Estimates for ideal, clean interfaces

1. Si2N2O (110) [Cmc2_1]/B (01-12) [R-3m] stack: estimated r2SCAN+rVV10 W_sep 3.6 J/m^2
2. PtSn2 (111) [Fm-3m]/W (110) [Im-3m] stack: estimated r2SCAN+rVV10 W_sep 2.5 J/m^2
3. NdGa2 (0001) [P6/mmm]/Rh (110) [Fm-3m] stack: estimated r2SCAN+rVV10 W_sep 4.5 J/m^2
4. P63/mmc Pt2B(10-10) on Fddd RuAl2(001): estimated r2SCAN+rVV10 (remark: this method failed a lab check: work of separation) W_sep 3.8 J/m^2
5. AgBr (100) [Fm-3m]/BaCu2O2 (001) [I4_1/amd] stack: estimated r2SCAN+rVV10 W_sep 0.9 J/m^2
6. B-terminated W2B (001) covered by Cu (111): estimated r2SCAN+rVV10 (remark: this method has passed no lab check, and failed one on pairs that react) W_sep 3.5 J/m^2
7. Pnma Co2Si(101) on Fm-3m Cu(111): estimated r2SCAN+rVV10 W_sep 3.7 J/m^2
8. Pd(001) on ZrC(001) (rock salt structure): estimated r2SCAN+rVV10 (remark: this method has passed no lab check, and failed one on pairs that react) W_sep 3.2 J/m^2
9. P63/mmc Nb4AlC3(0001) on Fm-3m ZrB12(111): estimated r2SCAN+rVV10 W_sep 7.8 J/m^2
10. PtSb (10-10) [P6_3/mmc]/Pt2Te3 (0001) [R-3m] stack: estimated r2SCAN+rVV10 W_sep 0.4 J/m^2
11. Sr(111) on Al2O3(11−20) (corundum structure): estimated r2SCAN+rVV10 (remark: this method failed a lab check: a work of adhesion's change between two substrates) W_sep 1.3 J/m^2
12. RuO2 (100) [P4_2/mnm]/SnWO4 (010) [Pnna] stack: estimated r2SCAN+rVV10 (remark: this method failed a lab check: work of separation) W_sep 0.4 J/m^2
13. V3B2 (100) [P4/mbm]/ZrAl3 (101) [I4/mmm] stack: estimated r2SCAN+rVV10 W_sep 4.2 J/m^2
14. P4/nmm PbClF(001) on P4/nmm BiOF(001): estimated r2SCAN+rVV10 W_sep 0.3 J/m^2
15. Hf (10-10) [P6_3/mmc]/LaBO3 (100) [Pnma] stack: estimated r2SCAN+rVV10 (remark: this method failed a lab check: work of separation) W_sep 1.8 J/m^2
16. NbB (001) [Cmcm]/NaMgAs (001) [P4/nmm] stack: estimated r2SCAN+rVV10 (remark: this method failed a lab check: work of separation) W_sep 1.4 J/m^2
17. ZnS (111)B [F-43m]/NaErS2 (0001) [R-3m] stack: estimated r2SCAN+rVV10 W_sep 0.8 J/m^2
18. Ni3P (100) [I-4]/CuSe2 (101) [Pnnm] stack: estimated r2SCAN+rVV10 W_sep 2 J/m^2
19. Fd-3m LiGa(111) on Pm-3m HoTl(100): estimated r2SCAN+rVV10 W_sep 1.8 J/m^2
20. Nb3S4 (11-20) [P6_3/m]/MgAu (100) [Pm-3m] stack: estimated r2SCAN+rVV10 W_sep 1.4 J/m^2
21. PdCoO2 (0001) [R-3m]/Ag (110) [Fm-3m] stack: estimated r2SCAN+rVV10 W_sep 2.9 J/m^2
22. Nb3Ge (100) [Pm-3n]/Ag (110) [Fm-3m] stack: estimated r2SCAN+rVV10 W_sep 2.8 J/m^2
23. AgInO2 (01-12) [R-3m]/MgGeP2 (110) [I-42d] stack: estimated r2SCAN+rVV10 W_sep 1.3 J/m^2
24. FeCo (110) [Pm-3m]/BaTi2O5 (10-1) [C2] stack: estimated r2SCAN+rVV10 (remark: this method failed a lab check: work of separation) W_sep 1.5 J/m^2